Estimates for ideal, clean interfaces

At the surrogate r2SCAN+rVV10 level, MgB₉N(0001)/Ta₂O₅(100) shows a work of separation of 1.68 J/m².

According to surrogate r2SCAN+rVV10, AgMg(110) on LiGaO₂(100) (remark: this method failed a lab check: a work of adhesion's change between two substrates) has a work of separation of 1.73 J/m².

According to surrogate r2SCAN+rVV10, YH₂(111)/Sc₂C(0001) has a work of separation of 1.64 J/m².

According to surrogate r2SCAN+rVV10, GeSb₂Te₄(0001)/TbAsO₄(100) has a work of separation of 0.3 J/m².

At the surrogate r2SCAN+rVV10 level, Cu₂CdSnTe₄(001)/BaZrO₃(100) shows a work of separation of 0.8 J/m².

At the surrogate r2SCAN+rVV10 level, FeSi(100)/hexagonal MoTe₂(0001) shows a work of separation of 1.09 J/m².

At the surrogate r2SCAN+rVV10 level, NbSi₂(0001)/Ho(101̄1) shows a work of separation of 3.12 J/m².

At the surrogate r2SCAN+rVV10 level, tetragonal GeO₂(101)/cubic BN(111)B shows a work of separation of 1.99 J/m².

According to surrogate r2SCAN+rVV10, Ni₂Si(100)/IrF₃(101̄4) (remark: this method failed a lab check: work of separation) has a work of separation of 2.85 J/m².

At the surrogate r2SCAN+rVV10 level, TiN(100)/Pt₂Ge₃(100) shows a work of separation of 1.71 J/m².

At the surrogate r2SCAN+rVV10 level, P63/mmc Hf(0001) on P6222 TaGe2(10-10) shows a work of separation of 3.69 J/m².

At the surrogate r2SCAN+rVV10 level, I-42d CdSnAs2(110) on F-43m LiAlSi(110) shows a work of separation of 1.7 J/m².